Estimates, from a fitted model

For each compound: ML-estimated energy gap [eV]; ML-estimated Debye temperature Θ_D [K]; ML-estimated enthalpy of formation [eV/atom]; ML-estimated compression modulus [GPa]; ML-estimated static dielectric constant
Ag2S1.5Se1.5Sn 1.18 166 -0.29 43.9 11.6
BaNi2Te3 0.22 188 -0.75 41.9 17.4
Cs0.9Rb0.1Br 6.91 144 -2.10 15.6 6.5
C3H5OCl8 5.93 177 -0.44 7.9 3.54
V2Ni3S8 0.56 306 -0.71 41.1 11.5
K2Nd2Sb2S9 2.06 221 -1.24 29.6 16.0
Ag1.92Na0.08ZrF2Se2O6 3.23 261 -1.69 45.1 14.1
Pd0.92Pt0.08O2 0.75 434 -0.41 172 17.0
Gd2SiS5 (Pbam, #55) 2.71 295 -1.80 69 16.7
In0.09Ga0.91As 1.28 328 -0.39 72 13.3
Ag2In1.96Ga0.04SeS3 1.78 197 -0.52 50.0 9.5
Rb8La2PdBr3Cl15 2.32 155 -2.06 15.3 5.9
Ag1.92Zn0.98Ge0.126Sn0.054S0.85Se4 1.53 186 -0.29 37.5 11.5
La0.82Bi1.18S3 (C2/m, #12) 1.06 228 -1.17 53 44.6
Sr0.5Ca0.5Zn2N2 (P-3m1, #164) 1.76 500 -0.57 121 21.1
BaSrSnS4 2.83 220 -1.65 32.8 11.4
Zr0.92Cu0.08O2 3.53 548 -3.59 180 21.7
GaSe0.45Te0.55 1.62 193 -0.67 33.4 10.4
HgTePdO6 1.99 281 -0.78 122 12.7
Na2Sn2Mg3S8 2.71 288 -1.18 37.4 10.4
SrCdTiS4 2.19 257 -1.50 40.8 14.9
RbDyCdTe3 1.77 144 -1.19 21.1 12.4
In0.02Al0.98N 5.78 918 -1.60 207 9.2
K0.8Rb0.2InTe2O6 3.98 260 -1.52 40.2 12.3
KSbP2O0.02S5.98 2.82 205 -0.59 19.1 13.1
Pb0.95Sr0.05Te0.55Se0.35O0.1 0.41 166 -0.52 44.0 261
Na0.05Ti6Tl4.95CuSe27 0.79 172 -0.67 28.4 30.1
MgCd2P2 1.32 285 -0.43 64 24.3
Tl2Ga2SiS6 2.99 202 -0.81 27.9 14.0
Li4MnH5N3 2.96 510 -0.54 33.9 7.8
Na2ZrTeO6 3.64 577 -2.32 138 23.0
LiTlCdS2 2.22 197 -0.81 33.9 24.7